Values estimated by a neural network for known or invented materials.

Calculations on a (110)-oriented V5Ni3Sn2 surface in Cmc21 with ML-RPBE yield a hydrogen adsorption energy calculated with the RPBE functional of -0.74 eV.

With an ML model of the study of adsorption in HSE06+D4 (starting from r2SCAN's structures), we obtain for a (110)-oriented In12ReW5 surface in Cmme a S* adsorption energy ΔE_ads (hybrid DFT, HSE06+D4) of -1.83 eV.